Surrogate-model predictions

Task: estimate the ML-HSE06 result for Ni on the Si site next to a F atom at an interstitial site in 4H-SiC.
Answer: complex binding energy for total charge +1 1.14 eV

Q: What does ML-estimated r2SCAN give for the 0 state of vacancy-assisted S on O sites (with V_O) in bixbyite Sc2O3?
A: The energy barrier for diffusion (excluding formation) is 3.07 eV.